# Neural-network predictions for known or invented materials (not calculations)

ML-HSE06 gives B2 Cr5 Mn6 O18 (Pnma) a linear birefringence of 0.072.

ML-HSE06 gives Ag3 Al1 Ga2 S6 (I4̄) a linear birefringence of 0.045.

ML-HSE06 predicts that phosphorus trifluoride (P3̄c1) has a linear birefringence of 0.087.

ML-HSE06 predicts that NbAlO4 (Pnna) has a linear birefringence of 0.105.